Estimates from a network trained on simulations (not first-principles results).

When Cs₈Sb (I4/m, tetragonal) is calculated with ML-r2SCAN, the C_abs/V of a small sphere in water (400–700 nm) is 15.7 μm²/μm³.
We ran ML-r2SCAN on Pd₃Zr₃Hg₂ (P6₃/mcm, hexagonal) and found that its C_abs/V of a small sphere in water (400–700 nm) is 15.8 μm²/μm³.
When Ag₂PdTi (P4/mmm, tetragonal) is calculated with ML-r2SCAN, the C_abs/V of a small sphere in water (400–700 nm) is 17.9 μm²/μm³.
We ran ML-r2SCAN on Mo₆B₄Au (Pbam, orthorhombic) and found that its C_abs/V of a small sphere in water (400–700 nm) is 12.0 μm²/μm³.
When Cu2AlSi (Fm-3m) is calculated with ML-r2SCAN, the C_abs/V of a small sphere in water (400–700 nm) is 9.2 μm²/μm³.
We ran ML-r2SCAN on Ga₃Ti₅Zr (P6₃/mcm, hexagonal) and found that its C_abs/V of a small sphere in water (400–700 nm) is 13.5 μm²/μm³.
When Au₄CaGe₂ (C2/m, monoclinic) is calculated with ML-r2SCAN, the C_abs/V of a small sphere in water (400–700 nm) is 14.8 μm²/μm³.
We ran ML-r2SCAN on AgCa₄Ge₃ (Pmm2, orthorhombic) and found that its C_abs/V of a small sphere in water (400–700 nm) is 15.2 μm²/μm³.
When Pt₆SrGeSb₃ (P6̄m2, hexagonal) is calculated with ML-r2SCAN, the C_abs/V of a small sphere in water (400–700 nm) is 16.3 μm²/μm³.
We ran ML-r2SCAN on Sc5Ga6Al (P-4m2) and found that its C_abs/V of a small sphere in water (400–700 nm) is 13.0 μm²/μm³.
We ran ML-r2SCAN on UZr7B16 (P6/mmm) and found that its C_abs/V of a small sphere in water (400–700 nm) is 13.4 μm²/μm³.
We ran ML-r2SCAN on Ag₂In₅La₅ (Cmce, orthorhombic) and found that its C_abs/V of a small sphere in water (400–700 nm) is 19.6 μm²/μm³.
We ran ML-r2SCAN on Al₆Ga₁₂Si (R3̄m, rhombohedral) and found that its C_abs/V of a small sphere in water (400–700 nm) is 4.35 μm²/μm³.
When Al₂AgMgSc₄ (R3̄m, rhombohedral) is calculated with ML-r2SCAN, the C_abs/V of a small sphere in water (400–700 nm) is 19.0 μm²/μm³.
When Al₆CaBa₂ (P6/mmm, hexagonal) is calculated with ML-r2SCAN, the C_abs/V of a small sphere in water (400–700 nm) is 17.6 μm²/μm³.
We ran ML-r2SCAN on Rh₁₀Al₉La₅Ca₃ (P6₃/mcm, hexagonal) and found that its C_abs/V of a small sphere in water (400–700 nm) is 17.4 μm²/μm³.
We ran ML-r2SCAN on Pd₉In₅Al₁₀La₆ (P3̄m1, trigonal) and found that its C_abs/V of a small sphere in water (400–700 nm) is 20.3 μm²/μm³.
We ran ML-r2SCAN on GaMoGe (P3₂12, trigonal) and found that its C_abs/V of a small sphere in water (400–700 nm) is 7.67 μm²/μm³.
We ran ML-r2SCAN+rVV10 on ScHfSb2 (I41/amd) and found that its C_abs/V of a small sphere in water (400–700 nm) is 12.7 μm²/μm³.
We ran ML-r2SCAN on MgAg6Ge2 (P42/mnm) and found that its C_abs/V of a small sphere in water (400–700 nm) is 16.4 μm²/μm³.
When Pd₄Ga₃AlNd₄ (Pnma, orthorhombic) is calculated with ML-r2SCAN, the C_abs/V of a small sphere in water (400–700 nm) is 19.5 μm²/μm³.
When Hf24In7SiN8 (P1) is calculated with ML-r2SCAN, the C_abs/V of a small sphere in water (400–700 nm) is 13.4 μm²/μm³.
We ran ML-r2SCAN on Rh₈Pd₉Ni₄Cu₃Mg₁₂ (P3̄m1, trigonal) and found that its C_abs/V of a small sphere in water (400–700 nm) is 19.3 μm²/μm³.
When Zn₂Au₃ (Fdd2, orthorhombic) is calculated with ML-r2SCAN, the C_abs/V of a small sphere in water (400–700 nm) is 13.7 μm²/μm³.
We ran ML-r2SCAN on Cr₂Zr (Pm3̄n, cubic) and found that its C_abs/V of a small sphere in water (400–700 nm) is 12.6 μm²/μm³.
We ran ML-r2SCAN on pentamagnesium digallide (Ibam, orthorhombic) and found that its C_abs/V of a small sphere in water (400–700 nm) is 7.53 μm²/μm³.
We ran ML-r2SCAN on Pt₆Ag₆FeHf₃ (C2/m, monoclinic) and found that its C_abs/V of a small sphere in water (400–700 nm) is 13.5 μm²/μm³.
When Ag₂BaTeSe₄ (I222, orthorhombic) is calculated with ML-r2SCAN+rVV10, the C_abs/V of a small sphere in water (400–700 nm) is 14.2 μm²/μm³.
When BiCu₁₄Y (P4/mmm, tetragonal) is calculated with ML-r2SCAN, the C_abs/V of a small sphere in water (400–700 nm) is 19.2 μm²/μm³.
When Zn₂Cu₂Ir₂TiZr (P4̄m2, tetragonal) is calculated with ML-r2SCAN, the C_abs/V of a small sphere in water (400–700 nm) is 11.7 μm²/μm³.
We ran ML-r2SCAN on Au₄Ir₃RhLa₈ (R3̄m, rhombohedral) and found that its C_abs/V of a small sphere in water (400–700 nm) is 19.3 μm²/μm³.
When Au₉Zn₆Sr₂K₆ (Pmma, orthorhombic) is calculated with ML-r2SCAN, the C_abs/V of a small sphere in water (400–700 nm) is 33.6 μm²/μm³.